Estimated by a model fitted to DFT

α-Ge, Al on Ge's site next to interstitial Cl by ML-predicted HSE06 -> binding energy (Fermi level at the valence band's top) 0.9 eV
4H-SiC, Li_i-Na_i pair by estimated HSE06 -> pair binding energy for a Fermi level at the conduction band's bottom 1.08 eV